Task: estimate the ML-DFT-r2SCAN result for a neutral La monovacancy (V_La) in orthorhombic La3Mn4Sn4 (space group Immm) (μ_La at the La-rich limit).
Answer: E_form 3.33 eV

Task: estimate the ML-DFT-r2SCAN result for a neutral Mn monovacancy (V_Mn) in monoclinic YMnBO5 (space group P2_1/c) (μ_Mn at the Mn-rich limit).
Answer: E_form 10.07 eV

Task: estimate the ML-r²SCAN+rVV10 result for a neutral F monovacancy (V_F) in triclinic B10H12F2CuN4O2 (space group P-1) (μ_F at the F-rich limit).
Answer: E_form 5.40 eV

Q: What does ML-DFT-r2SCAN give for a neutral Ge monovacancy (V_Ge) in tetragonal Fe4CoGe (space group P4/mmm) (μ_Ge at the Ge-rich limit)?
A: The E_form is 1.43 eV.

Q: What does ML-r²SCAN+rVV10 give for a neutral S monovacancy (V_S) in tetragonal Sc8As4Se3S3 (space group P4/mnc) (μ_S at the S-rich limit)?
A: The E_form is 4.33 eV.

Q: What does ML-DFT-r2SCAN give for a neutral Ge monovacancy (V_Ge) in cubic Mo3Ge (space group Pm-3n) (μ_Ge at the Ge-rich limit)?
A: The E_form is 3.05 eV.

Q: What does ML-DFT-r2SCAN give for a neutral O vacancy in Ra2CaPtO6 (space group Fm-3m) (O-rich)?
A: The E_form is 1.54 eV.

Q: What does ML-DFT-r2SCAN give for a neutral Au monovacancy (V_Au) in monoclinic Ni2Cu8Au (space group C2/m) (μ_Au at the Au-rich limit)?
A: The E_form is 1.34 eV.